(010)-oriented Zr2Sc3Ta3Ti4O24 surface (space group No. 9); ML-DFT-r2SCAN; γ_surf 1.24 J m⁻²
GaAs/AlAsSb (Sb fraction 0.125), strained to GaP (001); ML-HSE06 + spin-orbit coupling (remark: this method failed a lab check); conduction band offset of AlAs0.875Sb0.125 with respect to GaAs -0.54 eV
amorphous Ge67Ir33 oxynitride with 33% N; ML-r2SCAN with HSE06's shift (remark: a learned potential made the glass; this method failed a lab check); estimated Tauc-plot optical bandgap 3.21 eV
LaCuO3(01-12) deposited on Cu2CdSnS4(001); ML-r2SCAN+rVV10 with HSE06 band edges (remark: this method failed a lab check); φBn 0.40 eV